Estimated by a model fitted to DFT

estimated HSE gives B at the Hf position complexed with Br at the O position (BHf–BrO) in baddeleyite-type hafnia a binding energy (positive if they attract) (Fermi level at the host's own trapped hole's level) of 2.38 eV.
ML-estimated HSE predicts that F at the C position complexed with O at the C position (FC–OC) in 4H-silicon carbide [P63mc, #186] has a binding energy (positive if they attract) (F_C(-1) + O_C(0) → F_C–O_C(-1)) of 1.72 eV.